MnBr2·4H2O (space group P-1) by ML-r2SCAN+rVV10 → hole mass 9.1 m_e
SrV4N3 (space group C2/c, monoclinic) by ML-r2SCAN → shear modulus 81 GPa
cubic TiN(100)/corundum-type Cr2O3(10-11) contact by ML-r2SCAN+rVV10 with HSE06 band edges (remark: this method failed a lab check) → electron barrier 1.70 eV
TmLu3Rh8 (space group P3m1, trigonal) by ML-r2SCAN → shear modulus 67 GPa
K2Zn2CdS3O (space group R-3m) by ML-r2SCAN+rVV10 → mean electron effective mass 0.271 m_e
VWIrPt (space group Pmmm, orthorhombic) by ML-r2SCAN → predicted band gap 0.00 eV
NaPtAlO4 (space group Imma, orthorhombic) by ML-r2SCAN → static dielectric constant 8.2
MnZn–a-ZrO2 interface by ML-r2SCAN (remark: a learned potential made the glass) → unrelaxed work of separation 1.05 J/m²
Sb(0001)/Li3PO4(110) stack by ML-r2SCAN+rVV10 (remark: this method failed a lab check) → work of separation 0.21 J/m²
CsLaCdTe3 (space group Cmcm, orthorhombic), Tb_Cs by ML-HSE06 (remark: further charges may be stable; 4f levels left out) → transition level above valence band (0/-1) 2.17 eV
NbIr/InGaAs2(110) stack by ML-r2SCAN → interface energy 0.94 J/m²
PbTiO3/La0.5Y0.5ScO3 on SrGeO3(001) by an ML model of a dielectric-dependent hybrid + SOC (remark: this method failed a lab check) → electron barrier from the first layer into the second 2.80 eV